Estimated by a model fitted to DFT

formula & theory & remark & work of separation (WoS) [J/m2] \\
\hline
I4/mcm Mo5Si3(110) on R32 Ni3Se2(01-12) & estimated r²SCAN+rVV10 & - & 2.94 \\
MnPt (001) on a SrO₂ (001) substrate & estimated r²SCAN+rVV10 & this method failed a lab check: work of separation & 3.61 \\
ScAl₃ (111) on a trigonal Pr₂O₃ (0001) substrate & estimated r²SCAN+rVV10 & this method failed a lab check: work of separation & 1.28 \\
CuCl (110) on a Sc₂S₃ (001) substrate & estimated r²SCAN+rVV10 & - & 1.02 \\